Estimated by a model fitted to DFT

We ran ML-estimated HSE06 on a pair made of Cr in an interstitial position and Mn in an interstitial position in diamond cubic Si (space group Fd-3m) and found that its E_b (> 0 is attractive) for Cr_i⁺ + Mn_i⁰ -> (Cr_i-Mn_i)⁺ is 0.94 eV.
When a pair made of Ag at the In position and the P self-interstitial in zincblende InP (space group F-43m) is calculated with ML-estimated HSE06 (remark: shallow levels aren't counted), the transition level ε(+/−) measured from the VBM is 0.92 eV.
We ran surrogate r2SCAN on In_i diffusion in 3C-CSi (space group F-43m) (q=+3) and found that its migration barrier is 3.46 eV.
We ran ML-predicted HSE06 on Sc_i diffusion in bulk 2H-S2W (space group P63/mmc) (q=+1) and found that its migration barrier is 1.43 eV.
We ran ML-predicted HSE06 on a pair made of Ga at the Zr position and Ti at the Hf position in HfO4Zr (space group Pc) (ordered mixed crystal) and found that its E_b (> 0 is attractive) for Ga_Zr⁰ + Ti_Hf⁰ -> (Ga_Zr-Ti_Hf)⁰ is 0.22 eV.
We ran surrogate r2SCAN on diffusion of Zr-site Al via Zr vacancies in tetragonal O2Zr (space group P42/nmc) (q=-5) and found that its migration barrier is 2.87 eV.
We ran surrogate HSE06 on a pair made of Li at the Ga position and vanadium in an interstitial position in monoclinic Ga2O3 and found that its E_b (> 0 is attractive) for Li_Ga⁻ + vanadium_i³⁺ -> (Li_Ga-vanadium_i)²⁺ is 3.06 eV.
When a pair made of B at the Ge position and K in an interstitial position in zincblende GeSi (space group F-43m) (ordered mixed crystal) is calculated with ML-HSE06, the E_b (> 0 is attractive) for neutral pair from neutral constituents is 1.42 eV.